Values estimated by a neural network for real and hypothetical materials (not first-principles results)

We ran ML-r²SCAN+rVV10 with HSE06 band edges on Nb2AlC(0001) [P63/mmc]/ZrO2(110) [Pca21] (remark: this method failed a lab check) and found that its n-type SBH is 1.17 eV. We ran ML-r²SCAN+rVV10 with HSE06 band edges on Pm-3n Nb3Au(100) on I-42m Cu2ZnGeSe4(001) (remark: this method failed a lab check) and found that its n-type SBH is 0.44 eV. When PdCoO2(01-12) [R-3m]/HfO2(210) [Pca21] is calculated with ML-r²SCAN+rVV10 with HSE06 band edges (remark: this method failed a lab check), the n-type SBH is 3.17 eV. When TiAl(110) [P4/mmm]/MgSb2O6(101) [P42/mnm], coincidence cell 3 is calculated with ML-r²SCAN+rVV10 with HSE06 band edges (remark: this method failed a lab check), the n-type SBH is -0.20 eV. When Cmcm ScSi(001) on R-3m AgAlO2(01-12) is calculated with ML-r²SCAN+rVV10 with HSE06 band edges (remark: this method failed a lab check), the n-type SBH is 0.55 eV. We ran ML-r²SCAN+rVV10 with HSE06 band edges on ZrS(001) [P4/nmm]/NiO(100) [Fm-3m] (remark: this method failed a lab check) and found that its n-type SBH is 2.34 eV. When Pnma IrGe(001) on Pmn21 Cu2CdSiSe4(110) is calculated with ML-r²SCAN+rVV10 with HSE06 band edges (remark: this method failed a lab check), the n-type SBH is 0.67 eV. When Ni3Ge(110) [Pm-3m]/CaZrO3(001) [Pnma] is calculated with ML-r²SCAN+rVV10 with HSE06 band edges (remark: this method failed a lab check), the n-type SBH is 2.02 eV. When PrMg2(110) [Fd-3m]/MoS2(0001) [P63/mmc] is calculated with ML-r²SCAN+rVV10 with HSE06 band edges (remark: this method failed a lab check; 4f levels left out), the n-type SBH is 0.49 eV. When HfRu(110) [Pm-3m]/MoO3(100) [Pnma] is calculated with ML-r²SCAN+rVV10 with HSE06 band edges (remark: this method failed a lab check), the n-type SBH is 0.16 eV. We ran ML-r²SCAN+rVV10 with HSE06 band edges on Im-3m Fe(100) on Pm-3m LaAlO3(110) (remark: this method failed a lab check) and found that its n-type SBH is 0.80 eV. We ran ML-r²SCAN+rVV10 with HSE06 band edges on TiAl3(101) [I4/mmm]/C(100) [Fd-3m], coincidence cell 3 (remark: this method failed a lab check) and found that its n-type SBH is 4.17 eV. When SrTl(110) [Pm-3m]/NaScO2(10-14) [R-3m] is calculated with ML-r²SCAN+rVV10 with HSE06 band edges (remark: this method failed a lab check), the n-type SBH is 1.72 eV. When Fm-3m Pt(111) on P42/mnm GeO2(100) is calculated with ML-r²SCAN+rVV10 with HSE06 band edges (remark: this method failed a lab check), the n-type SBH is 0.31 eV. When TaN(10-11) [P-62m]/MgSiAs2(101) [I-42d] is calculated with ML-r²SCAN+rVV10 with HSE06 band edges (remark: this method failed a lab check), the n-type SBH is 0.84 eV. When Fm-3m NbN(100) on Fd-3m Ca2Ta2O7(110) is calculated with ML-r²SCAN+rVV10 with HSE06 band edges (remark: this method failed a lab check), the n-type SBH is 0.85 eV.